Machine-learning estimates, not calculations

crystal & symmetry & system & method & result \\
\hline
α-quartz SiO2 & P3221 & interstitial H next to interstitial Na & ML-predicted HSE06 hybrid DFT & binding energy of the complex for H$_{\mathrm{i}}$′ + Na$_{\mathrm{i}}^{•}$ -> (H$_{\mathrm{i}}$-Na$_{\mathrm{i}}$)$^{×}$ (positive = bound) 1.76 eV \\
carbon & Fd$\bar{3}$m, No. 227 & N$_{\mathrm{i}}$-Co$_{\mathrm{i}}$ pair & ML-estimated HSE06 hybrid DFT & binding energy of the complex for Co$_{\mathrm{i}}^{•}$ + N$_{\mathrm{i}}$′ -> (Co$_{\mathrm{i}}$-N$_{\mathrm{i}}$)$^{×}$ (positive = bound) 3.32 eV \\